{"formula": "KSmO2", "sg": "P63/mmc", "xc": "ML-r2SCAN", "αh": 5.4}
{"formula": "Hf2ZrSn3Te3Se9", "sg": "P1", "xc": "ML-r2SCAN+rVV10 and r2SCAN", "αh": 0.93}
{"formula": "K4Dy3AlCu8O16", "sg": "I-42m", "xc": "ML-r2SCAN", "αh": 2.66}
{"formula": "Rb2Ca(CO3)2", "sg": "R-3m", "xc": "ML-r2SCAN", "αh": 8.0}